Q: What does ML-HSE06 hybrid DFT give for orthorhombic SrAc4CuO8 [No. 65]?
A: The estimated least direct gap is 3.47 eV.

Q: What does ML-HSE06 hybrid DFT give for triclinic C14H28N2O12Zn [No. 2]?
A: The estimated least direct gap is 4.10 eV.

Q: What does ML-HSE06 hybrid DFT give for monoclinic CaTlCl6 [No. 5]?
A: The estimated least direct gap is 2.49 eV.

Q: What does ML-r²SCAN+rVV10 give for orthorhombic B2P2As2Br4Cl6 [No. 64]?
A: The estimated least direct gap is 2.89 eV.

Task: estimate the ML-r2SCAN meta-GGA result for monoclinic ZnAl2CO6 [No. 14].
Answer: estimated least direct gap 4.84 eV

Task: estimate the ML-HSE06 hybrid DFT result for trigonal ScSnSbO6 [No. 149].
Answer: estimated least direct gap 4.63 eV

Task: estimate the ML-r2SCAN meta-GGA result for LaBiTiO5 [Pnma].
Answer: estimated least direct gap 3.46 eV

Task: estimate the ML-r2SCAN meta-GGA result for triclinic GdTiO4 [No. 2].
Answer: estimated least direct gap 3.26 eV

Task: estimate the ML-HSE06 hybrid DFT result for LaDyTa2In2Cl12 [R3] (remark: 4f levels left out).
Answer: estimated least direct gap 2.22 eV

Q: What does ML-HSE06 hybrid DFT give for cubic K4SrU3O12 [No. 229]?
A: The estimated least direct gap is 3.91 eV.

Q: What does ML-r²SCAN+rVV10 give for triclinic C8H12Br8O5 [No. 2]?
A: The estimated least direct gap is 3.45 eV.

Task: estimate the ML-HSE06 hybrid DFT result for monoclinic Li2ZnFe2O5 [No. 8].
Answer: estimated least direct gap 3.29 eV

Q: What does ML-HSE06 hybrid DFT give for triclinic Cu2ScRuO6 [No. 2]?
A: The estimated least direct gap is 2.04 eV.

Q: What does ML-HSE06 hybrid DFT give for hexagonal Sr2MnZnF8 [No. 174]?
A: The estimated least direct gap is 5.46 eV.

Task: estimate the ML-HSE06 hybrid DFT result for monoclinic Bi2CdF8 [No. 12].
Answer: estimated least direct gap 5.99 eV

Task: estimate the ML-HSE06 hybrid DFT result for tetragonal SrCu4TiO(AsO4)4 [No. 90].
Answer: estimated least direct gap 4.22 eV

Task: estimate the ML-HSE06 hybrid DFT result for triclinic Li4ZrO4 [No. 2].
Answer: estimated least direct gap 6.16 eV

Task: estimate the ML-HSE06 hybrid DFT result for rhombohedral Na2LiTi6In3O18 [No. 161].
Answer: estimated least direct gap 4.44 eV

Task: estimate the ML-HSE06 hybrid DFT result for NaZnMoO4(OH) [Pnma].
Answer: estimated least direct gap 4.77 eV

Q: What does ML-HSE06 hybrid DFT give for trigonal SrMn4Cr2PbF16 [No. 143]?
A: The estimated least direct gap is 4.23 eV.

Task: estimate the ML-HSE06 hybrid DFT result for cubic Cr3B7O13F [No. 219].
Answer: estimated least direct gap 4.56 eV

Q: What does ML-r2SCAN meta-GGA give for trigonal Sr3Ga2HfO8 [No. 164]?
A: The estimated least direct gap is 4.15 eV.

Task: estimate the ML-r²SCAN+U result for triclinic Mn2Ta3O10 [No. 2].
Answer: estimated least direct gap 0.95 eV

Q: What does ML-r²SCAN+rVV10 give for triclinic (H3O)WVO6 [No. 1]?
A: The estimated least direct gap is 2.93 eV.

Q: What does ML-r²SCAN+rVV10 give for triclinic AgInI3 [No. 2]?
A: The estimated least direct gap is 2.04 eV.

Task: estimate the ML-HSE06 hybrid DFT result for monoclinic Si14H8Cl2O4 [No. 14].
Answer: estimated least direct gap 2.40 eV

Q: What does ML-HSE06 hybrid DFT give for monoclinic BeAlSiAs3 [No. 5]?
A: The estimated least direct gap is 1.83 eV.

Q: What does ML-HSE06 hybrid DFT give for Cu4Ga6O13 [I-43m]?
A: The estimated least direct gap is 3.50 eV.

Q: What does ML-r²SCAN+rVV10 give for orthorhombic Cs3LiSe2 [No. 72]?
A: The estimated least direct gap is 2.37 eV.

Task: estimate the ML-r²SCAN+rVV10 result for tetragonal NaBSe2 [No. 122].
Answer: estimated least direct gap 2.75 eV

Q: What does ML-r2SCAN meta-GGA give for rhombohedral Ca2MgMn3C6N12 [No. 166]?
A: The estimated least direct gap is 2.02 eV.

Q: What does ML-r²SCAN+rVV10 give for monoclinic MoO3(NO)(NO3) [No. 8]?
A: The estimated least direct gap is 1.85 eV.